Fr2Cu3Se4O12 (space group P-1), (001) slab, from the bulk band edges / ML-r2SCAN / valence band maximum below the vacuum level 5.11 eV
In0.5625Al0.4375P/Ge0.9375Sn0.0625 heterojunction on InAs(001) / ML-HSE06 + SOC (remark: this method failed a lab check) / valence band offset Ev(In0.5625Al0.4375P) − Ev(Ge0.9375Sn0.0625) -1.07 eV
KAg2Ni2O4 (space group P21/c) / ML-r2SCAN+U / bulk modulus K 86 GPa
solid solution of bismuth in copper at a temperature of 500 K / ML-r2SCAN / Gibbs energy of GB segregation -1.04 eV